Neural-network predictions for materials that may not exist.

- La2OSe2 [#36]: ML-DFT-r2SCAN high-frequency polarizability α∞ 19.1 Å³ per formula unit
- Mg2SrSe3 [#9]: ML-DFT-HSE06 high-frequency polarizability α∞ 21.4 Å³ per formula unit
- Fr4I3BrF16 [Aem2]: ML-DFT-r2SCAN high-frequency polarizability α∞ 38.0 Å³ per formula unit
- SrCrF5 [#15]: ML-DFT-HSE06 high-frequency polarizability α∞ 7.0 Å³ per formula unit
- Sr2ZnSnO5 [#36]: ML-DFT-HSE06 high-frequency polarizability α∞ 13.9 Å³ per formula unit
- Ba2GaFe2AlO7 [#1]: ML-r2SCAN+U and HSE06 high-frequency polarizability α∞ 20.6 Å³ per formula unit
- AgAlO2 [I-42d]: ML-DFT-HSE06 high-frequency polarizability α∞ 5.68 Å³ per formula unit
- CaYAlHfO6 [P-1]: ML-DFT-HSE06 high-frequency polarizability α∞ 13.0 Å³ per formula unit